Rough figures, taken from calculations and perturbed at random.

[approximate r2SCAN] The lowest site segregation energy ΔE_seg for the Ni(Tc) alloy at 650 K is -0.39 eV.
With the approximate HSE06+SOC functional, the conduction band offset (GaSb relative to In0.1875Al0.1875Ga0.625Sb) for the In0.1875Al0.1875Ga0.625Sb/GaSb interface grown on GaSb(001) works out to 0.0 eV.
In the case of a pair made of Ga-site Sn and N-site As (Sn_Ga–As_N) in wurtzite GaN, the lowest energy found relative to the nearest-neighbour configuration for defects 4.54 Å apart in charge state +1 from approximate r2SCAN is -0.10 eV.
For SnSe monolayer/Ru (11-20) (remark: the sheet didn't stay whole; this method failed a lab check: a barrier's change between two contacts, against spectra), approximate r2SCAN+rVV10 with HSE06 band edges gives the n-SBH as 0.4 eV.
Next is diffusion of the Au_Mo-v_Mo complex in Mo (Im-3m, bcc), where approximate r2SCAN puts the energy of vacancy formation at 3.31 eV.
Applied to a pair made of an O vacancy defect and an O vacancy defect (v_O–v_O) in sinoite (Si2N2O), approximate HSE06 gives the metastable E(0/1+) - E_VBM as 0.9 eV.
According to approximate HSE06, the binding energy for neutral defects (positive = bound) for a pair made of an interstitial Cr atom and a Ga substitutional (Cr_i–Ga_Si) in diamond cubic Si (Fd-3m) equals 1.41 eV.
The energy for P-site substitution in the In0.5Al0.5P interior with respect to the main interfacial site for Sb in place of P at the interface of In0.5Al0.5P on In0.5Ga0.5P(001) (1.55×10¹⁴ per cm²), according to approximate r2SCAN, is 0.16 eV.
For diffusion of the N_O-v_O complex in BeO (P6_3mc, wurtzite, +1 charge state), approximate HSE06 gives the highest solute-jump saddle-point energy Esp as 2.26 eV.
Approximate r2SCAN (Ansatz, unrelaxed, k points: 4) ΔΦBn for the Al-for-Ge substitution on the amorphous side of the Ti0.33(Si,Ge)0.67/Si0.5Ge0.5 junction (sample 3, site 6, local environment: 3 Ti, 1 Ge, 2 Si): 0.04 eV.
The value we adopt for the approximate r2SCAN+rVV10 work of separation of R-3m SnSb2Te4(0001) on R-3m GeSb2Te4(0001) is 0.7 J/m².
Q: What is the approximate r2SCAN+rVV10 unrelaxed work of adhesion for ZrS2 monolayer/TaS2? A: 0.3 J/m².
Q: What is the approximate r2SCAN binding energy for S_N⁰ + Zr_Al¹⁻ -> (S_N-Zr_Al)¹⁻ (positive = bound) for a pair made of Al-site Zr and N-site S (Zr_Al–S_N) in wurtzite AlN? A: about 1.1 eV.
Next is diffusion of the Re_Mo-v_Mo complex in Mo (Im-3m, bcc), where approximate r2SCAN puts the highest solute-jump saddle-point energy Esp at about 1.81 eV.
For Hf on Al's site next to Hf on Al's site in wurtzite AlN (P63mc), we find the approximate HSE06 E_CBM - E(1+/2+) to be about 2.10 eV.
